Estimates for ideal, clean interfaces

orthorhombic SrV2O6(100) deposited on rhombohedral Bi2GeTe4(0001) by ML-r²SCAN+rVV10 → interface separation energy 0.25 J/m²
Ru(0001)/K-terminated KMgF3(001) stack by ML-r²SCAN+rVV10 (remark: this method failed a lab check: a work of adhesion's change between two substrates) → work of interfacial separation per unit area 0.36 J/m²
tetragonal TiGa3(101) deposited on rhombohedral B(11-20) by ML-r²SCAN+rVV10 (remark: this method failed a lab check: work of separation) → interface separation energy 3.02 J/m²
hexagonal Ru(10-10) deposited on hexagonal BaAg5(11-21) by ML-r²SCAN+rVV10 → interface separation energy 2.72 J/m²
I4/mcm Ta2Si(112) on Fd-3m LiGa(111) by ML-r²SCAN+rVV10 → interface separation energy 2.2 J/m²
I41md NbP(001) on F-43m NiMnSb(100) by ML-r²SCAN+rVV10 → interface separation energy 3.74 J/m²
cubic AlAs(110) deposited on orthorhombic CaTiO3(010) by ML-r²SCAN+rVV10 → interface separation energy 0.94 J/m²
Cmcm BaPd(111) on P-3m1 CaMg2N2(0001) by ML-r²SCAN+rVV10 (remark: this method failed a lab check: work of separation) → interface separation energy 0.8 J/m²
orthorhombic Pb3O4(100) deposited on trigonal La2O3(0001) by ML-r²SCAN+rVV10 → interface separation energy 0.85 J/m²
Im-3m V(100) on Fm-3m PbTe(100) by ML-r²SCAN+rVV10 (remark: this method failed a lab check: work of separation) → interface separation energy 2.02 J/m²
Pm-3m VRh3(110) on Fm-3m Rh(110) by ML-r²SCAN+rVV10 → interface separation energy 6.48 J/m²
monoclinic Hf2Te(100) deposited on pyrochlore Ca2Nb2O7(110) by ML-r²SCAN+rVV10 (remark: this method failed a lab check: work of separation) → interface separation energy 1.25 J/m²
Fd-3m Ge(110) on Pnma LaGaO3(001) by ML-r²SCAN+rVV10 → interface separation energy 1.18 J/m²
cubic RuAl(100) deposited on orthorhombic CuSbS2(001) by ML-r²SCAN+rVV10 (remark: this method failed a lab check: work of separation) → interface separation energy 3.53 J/m²
cubic HoTl(100) deposited on orthorhombic Ir2Si(010) by ML-r²SCAN+rVV10 → interface separation energy 4.04 J/m²
orthorhombic AlGaN2(110) [wurtzite (10-10)] deposited on rhombohedral CuInO2(01-12) by ML-r²SCAN+rVV10 → interface separation energy 1.76 J/m²
tetragonal MnGa(001) deposited on tetragonal Ba2HfS4(001) by ML-r²SCAN+rVV10 (remark: this method failed a lab check: work of separation) → interface separation energy 1.1 J/m²
tetragonal PdHg(111) deposited on tetragonal TiAl3(101) by ML-r²SCAN+rVV10 → interface separation energy 3.38 J/m²
Sc(0001)/RhSi(001) stack by ML-r²SCAN+rVV10 (remark: this method has passed no lab check, and failed one on pairs that react) → work of interfacial separation per unit area 3.75 J/m²
perovskite NdRhO3(100) deposited on orthorhombic Sr2Ge(001) by ML-r²SCAN+rVV10 → interface separation energy 2.53 J/m²
cubic NbC(100) deposited on pyrite-type PdSb2(110) by ML-r²SCAN+rVV10 → interface separation energy 1.49 J/m²
hexagonal NbN(10-10) deposited on PuBr3-type DyCl3(010) by ML-r²SCAN+rVV10 (remark: this method failed a lab check: work of separation) → interface separation energy 0.27 J/m²
orthorhombic K2PtS2(001) deposited on orthorhombic Si2N2O(110) by ML-r²SCAN+rVV10 → interface separation energy 0.65 J/m²
orthorhombic Cs2Se3(110) deposited on cubic GaAs(111)B by ML-r²SCAN+rVV10 → interface separation energy 0.89 J/m²